Crystal & Space group & Functional & B/G \\
\hline
Mo2ZnAs3 & #115 & ML-DFT-r2SCAN & 1.90 \\
AuFeCo & Imma & ML-DFT-r2SCAN & 2.92 \\
Ca5Pt4 & #62 & ML-DFT-r2SCAN & 2.38 \\
Hf2Pd2GaBi & I-42d & ML-DFT-r2SCAN & 2.35 \\
Co5Ir & P-62m & ML-DFT-r2SCAN & 2.41 \\
TaTi8Al5Si2Mo & Amm2 & ML-DFT-r2SCAN & 1.69 \\
ScAgPdPt & F-43m & ML-DFT-r2SCAN & 5.11 \\
Rb2KAlO3 & #67 & ML-DFT-r2SCAN & 2.43 \\
Sc9PaGe9W5 & #186 & ML-DFT-r2SCAN & 1.54 \\
CoGeAl2 & P4/mmm & ML-DFT-r2SCAN & 2.28 \\
Th2Zn17-type Sm2Zn17 & - & ML-DFT-r2SCAN & 1.48 \\
Cu4FeRu & Amm2 & ML-DFT-r2SCAN & 2.82 \\
AgCd3PS6 & #9 & ML-DFT-r2SCAN & 2.58 \\
NbTeF3 & #13 & ML-r²SCAN+rVV10 & 2.21 \\
CaB12 & Cm & ML-DFT-r2SCAN & 1.062 \\
EuGa2Te4 & Cccm & ML-r²SCAN+rVV10 & 1.58 \\
Dy2Zr2O7 pyrochlore & - & ML-DFT-r2SCAN & 1.85 \\
Na2Ca14Mg14Mn7 & #99 & ML-r²SCAN+rVV10 & 1.63 \\
Zr6Ti9Nb3V2Ag10 & #12 & ML-DFT-r2SCAN & 2.87 \\
IrPt2Al4 & #166 & ML-DFT-r2SCAN & 1.87 \\
Ni7AsP2 & #139 & ML-DFT-r2SCAN & 3.36 \\
CaIn5 & Cmmm & ML-DFT-r2SCAN & 3.67 \\
MnRuGa & P-6m2 & ML-DFT-r2SCAN & 2.31 \\
Al4FeCoIr & #166 & ML-DFT-r2SCAN & 1.56 \\
Cs3Zr7V9ReO40 & #114 & ML-DFT-r2SCAN & 1.82 \\
Y16Zr3Zn8Ge21Ru32 & #115 & ML-DFT-r2SCAN & 2.17 \\
Ti2MnCo3Sn4 & #19 & ML-DFT-r2SCAN & 2.03 \\
GaCu3NiAu3 & #162 & ML-DFT-r2SCAN & 4.67 \\
V3MoSi4 & #25 & ML-DFT-r2SCAN & 1.52 \\
Zn2CuF6 & P21/c & ML-r²SCAN+U & 2.55 \\
La5MnSn4 & #139 & ML-r²SCAN+rVV10 & 1.89 \\
YNiCuP2 & #119 & ML-DFT-r2SCAN & 2.09 \\